Estimated by a model fitted to DFT

SrRuO3 (010) [Pnma]/WS2 (0001) [P6_3/mmc] interface; ML-estimated r2SCAN+rVV10 (remark: this method failed a lab check: work of separation); work of separation 0.76 J m⁻²